{"formula": "Ag (111) coating on rock salt-type LiCl (001)", "xc": "ML-r2SCAN+rVV10 with HSE06 band edges", "electron barrier [eV]": 3.91}